README: all listed values are machine-learned estimates of what the stated method would give and should not be cited as calculations or measurements. Some random noise has been added.

For interstitial Au placed at the YSi-on-Ge(110) interface (remark: an idealized interface), we find the surrogate DFT (r2SCAN) segregation energy (minimum dopant energy over interface sites minus its energy within the semiconductor) to be -2.3 eV.
We report the surrogate r²SCAN+rVV10 interfacial work of separation (both surfaces relaxed, impurity retained by the one that binds it more strongly) for a layer of Cu(001) on a substrate of W₅Si₃(101) with 1.4e15 atoms/cm² of C sandwiched between them (remark: this method has passed no lab check, and failed one on pairs that react) as about 2.39 J/m2.
The table lists the surrogate hybrid DFT (HSE06) complex binding energy for neutral pair from neutral constituents (isolated defects minus complex) for La on Si's site next to interstitial Pt in diamond cubic Si (Fd-3m) as 2.4 eV.
At the surrogate DFT (r2SCAN) level, the segregation energy (energy change on moving the dopant from inside the semiconductor to its most stable interface site) for the CaGe/Si(001) interface with substitutional Se (remark: an idealized interface) is about -2.8 eV.
The surrogate r²SCAN+rVV10 relaxed interfacial work of separation for the Cr(110)/Ta-terminated tungsten carbide-structured TaN(0001) stack with F at a dose of 8.7e14 cm^-2 between the layers (remark: this method has passed no lab check, and failed one on pairs that react) is about 1.4 J/m2.
Estimated impurity-modified work of separation for Ir(111) on OsO₂(110) with S at a dose of 6.6e14 cm^-2 trapped beneath the film (remark: this method has passed no lab check, and failed one on pairs that react) (surrogate r²SCAN+rVV10): about 0.8 J/m2.
For the Nb–Al complex (Nbᵢ–Al_N) in sinoite (Si₂N₂O), surrogate hybrid DFT (HSE06) gives the binding energy (positive if they attract) (between neutral defects) as 2.86 eV.
Density functional theory with surrogate r²SCAN+rVV10 puts the impurity-modified work of separation for the Ag(001)/W-terminated WC(0001) interface after the addition of N impurities at 6.8e14 cm⁻² (remark: this method has passed no lab check, and failed one on pairs that react) at 2.07 J/m2.
Checked the surrogate DFT (r2SCAN) minimum segregation energy (interface minus semiconductor interior, at the most favourable site) for one Sb atom in place of a host Si atom at the plane of contact between Rh₂Si (Co2Si type) and SiGe(001) (remark: an idealized interface) and got -1.3 eV.
